We used a machine-learned model to estimate what the named method would give for every value below; these are not calculations or measurements. Some random noise has been added.

The table lists the estimated HSE06 hybrid DFT binding energy (positive if they attract) (between neutral defects) for Sc on Al's site next to interstitial Co in wurtzite AlN (P63mc) as about 0.36 eV.
Property: pairing energy (energy cost of separating the pair) for neutral pair from neutral constituents; system: a vacancy of As next to Si on Al's site in zinc-blende AlAs (F-43m); estimated HSE06 hybrid DFT value: 0.7 eV.
Next is the sulfur–silicon complex (S_{i}–Si_{O}) in alpha-Al2O3, where estimated HSE06 hybrid DFT puts the binding energy of the complex for neutral pair from neutral constituents (positive = bound) at 5.15 eV.
Q: What is the estimated HSE06 hybrid DFT E_b (isolated defects minus complex) for neutral defects for Al_Ca–Zn_Ca in CaF2 (Fm-3m)? A: 1.18 eV.
The estimated HSE06 hybrid DFT number for the complex binding energy (positive means attraction) for neutral defects of the complex formed by substitutional calcium on the tungsten site and substitutional antimony on the tungsten site in 2H-WSe₂ is 0.7 eV.
Our estimated HSE06 hybrid DFT estimate of the binding energy of the complex (positive = bound) for neutral defects for the (V_Al + Cd_Al) complex in θ-aluminium oxide is 1.67 eV.
The association energy for neutral pair from neutral constituents (isolated defects minus complex) obtained with estimated HSE06 hybrid DFT for a complex of an arsenic dopant on a nitrogen site and a lanthanum dopant on a boron site in hexagonal BN is 1.3 eV.
For the complex formed by N-site As and Sc at an interstitial site in wurtzite aluminum nitride (P6$_{3}$mc), the estimated HSE06 hybrid DFT binding energy (positive if they attract) (between neutral defects) is about 0.7 eV.
At the estimated HSE06 hybrid DFT level, the binding energy of the complex (neutral pair from neutral constituents, > 0 is attractive) for a Mn_Ga-F_i pair in alpha-gallium nitride is 2.0 eV.
